These calculated values have been blurred a little, so none is exact.

According to approximate HSE, the (+/2+) charge transition level above the VBM for an Al-for-Mg substitution complexed with a Ti-for-Mg substitution in magnesia equals about 4.64 eV.
According to approximate r2SCAN+rVV10, the unrelaxed W_sep for monolayer MoS2 on Tl(0001) equals about 0.35 J/m².
Estimated activation energy for diffusion for diffusion of Ru-site Ge via Ru vacancies in ruthenium metal (approximate r²SCAN): about 4.46 eV.
Within approximate r2SCAN+rVV10, the W_sep for Re(0001) on ZrSiO4(100) (zircon structure) (remark: this method failed a lab check: a work of adhesion's change between two substrates) comes to about 1.59 J/m².
For a Ge-for-Zr substitution complexed with a Sr-for-Zr substitution in monoclinic zirconium oxide (P2₁/c), we find the approximate HSE metastable (4-/3-) charge transition level above the VBM to be 3.68 eV.
When O on N's site next to a vacancy of Al in wurtzite AlN (P63mc) (remark: v_Al can rearrange into a lower defect) is treated with approximate HSE, the binding energy of the complex (neutral defects, positive if bound) is about 5.2 eV.
Approximate r²SCAN puts the lowest energy found relative to the nearest-neighbour configuration for defects 4.57 Å apart in charge state +2 for a F-for-O substitution complexed with an In-for-Zn substitution in zinc(II) oxide at about -0.2 eV.
Method: approximate r²SCAN; property: barrier to migration in the [0 0 1] direction; structure: diffusion of interstitial Br in trisilicon tetranitride (P6₃/m, β-phase, q = +1); value: about 0.69 eV.
In approximate r²SCAN, the valence band offset (Al₀.₂₅Ga₀.₇₅As relative to GaAs) associated with the interface of Al0.25Ga0.75As on GaAs(001) is about -0.16 eV.
The predicted (0/+) charge transition level above the VBM for a C-on-Si antisite complexed with a Mg-for-Si substitution in 4H-carborundum, using approximate HSE, is 0.70 eV.
Applied to In for Si in plane 3 (site 4, with 4 Si as neighbours) at a contact of amorphous Ti0.62Si0.38 on Si, sample 2, approximate HSE06 with spin–orbit coupling gives the electron barrier height shift as 0.36 eV.
In approximate r²SCAN, the energy to transfer the dopant from the In₀.₂₅Ga₀.₇₅As interior to the interface associated with oxygen occupying the arsenic site at the boundary between the In₀.₂₅Ga₀.₇₅As layer and the underlying GaAs(001) (1.56×10¹⁴ cm⁻²) is about 0.0 eV.
